Estimates for ideal, clean interfaces

Task: estimate the estimated r2SCAN+rVV10 result for thorium monotelluride (110)/Si₃Ge(112) [diamond structure (110)] (remark: this method failed a lab check: work of separation).
Answer: work of separation 2.17 J/m²

Q: What does estimated r2SCAN+rVV10 give for yttrium dodecaboride (111)/hexagonal boron nitride (0001) (remark: this method failed a lab check: work of separation)?
A: The work of separation is 0.34 J/m².

Q: What does estimated r2SCAN+rVV10 give for Mo₃Ge(100)/indium(110)?
A: The work of separation is 2.78 J/m².

Task: estimate the estimated r2SCAN+rVV10 result for Fm-3m Rb2PtCl6(100) on I-42d SiO2(001).
Answer: work of separation 1.03 J/m²